Estimated by a model fitted to DFT

{"compound": "4H-SiC", "system": "nearest-neighbor pair of an extra, interstitial Ni atom and a F_C substitution", "method": "surrogate HSE06", "remark": "shallow levels aren't counted", "location of ε(+2/+1) above the valence band edge [eV]": 1.05}
{"compound": "β-Ga2O3", "system": "complex of an extra F atom between lattice sites and one O atom in an interstitial position at nearest-neighbour separation", "method": "estimated HSE06", "remark": "shallow levels aren't counted", "(-1/-3) level measured from the valence band maximum [eV]": 3.53}
{"compound": "monoclinic HfO2", "space_group": "P21/c", "system": "substitutional W on the Hf site adjacent to one Na atom in place of a host Hf atom", "method": "estimated HSE06", "remark": "shallow levels aren't counted", "transition level above valence band (-2/-3) [eV]": 4.28}
{"compound": "θ-Al2O3", "system": "nearest-neighbor pair of titanium in place of one aluminum atom and barium on the aluminum site", "method": "ML-HSE06", "remark": "shallow levels aren't counted", "transition level above valence band (0/-1) [eV]": 4.37}
{"compound": "germanium", "system": "substitutional gold on the germanium sublattice next to substitutional carbon on the germanium sublattice", "method": "surrogate HSE06", "remark": "shallow levels aren't counted", "transition level above valence band (-1/-2) [eV]": 0.67}
{"compound": "monoclinic ZrO2", "space_group": "P21/c", "system": "B_Zr-Ga_Zr complex", "method": "surrogate HSE06", "remark": "shallow levels aren't counted", "0/-2 ionization level above the VBM [eV]": 1.44}
{"compound": "bixbyite In2O3", "system": "Al_In-Mo_In complex", "method": "estimated HSE06", "remark": "shallow levels aren't counted", "+3/+2 level relative to the VBM [eV]": 1.69}
{"compound": "alpha-quartz GeO2", "space_group": "P3121", "system": "Cl_O-Mg_Ge pair", "method": "ML-estimated HSE06", "remark": "shallow levels aren't counted", "position of the +2/+1 level above the VBM [eV]": 0.32}
{"compound": "h-BN", "space_group": "P63/mmc", "system": "nearest-neighbor pair of Sr on the B site and C on the B site", "method": "ML-estimated HSE06", "remark": "shallow levels aren't counted", "thermodynamic +2/+1 level above the valence band [eV]": 0.4}
{"compound": "bixbyite Y2O3", "system": "Li_i-O_i complex", "method": "ML-predicted HSE06", "remark": "shallow levels aren't counted", "(+1/-1) level measured from the valence band maximum [eV]": 1.72}
{"compound": "HfZrO4", "space_group": "Pc", "system": "I on O's site next to a vacancy of O, an ordered alloy", "method": "ML-estimated HSE06", "remark": "shallow levels aren't counted", "ε(+2/+1) referenced to the valence band edge [eV]": 3.86}
{"compound": "wurtzite GaN", "system": "calcium substituting for gallium next to substitutional niobium on the gallium sublattice", "method": "ML-HSE06", "remark": "shallow levels aren't counted", "thermodynamic charge transition level (+1/0) from the valence band [eV]": 2.61}
{"compound": "2H-MoS2", "system": "Mg on Mo's site next to a vacancy of Mo", "method": "ML-estimated HSE06", "remark": "shallow levels aren't counted", "energy of the -1/-2 transition above the valence band top [eV]": 0.77}
{"compound": "wurtzite AlN", "system": "Co at an interstitial site as a nearest neighbour of B on the Al sublattice", "method": "surrogate HSE06", "remark": "shallow levels aren't counted", "transition level above valence band (0/-1) [eV]": 5.01}
{"compound": "wurtzite ZnO", "system": "nearest-neighbour pair of B substituting for Zn and the Nb_Zn substitutional defect", "method": "ML-HSE06", "remark": "shallow levels aren't counted", "E(+4/+3) − E_VBM [eV]": 1.21}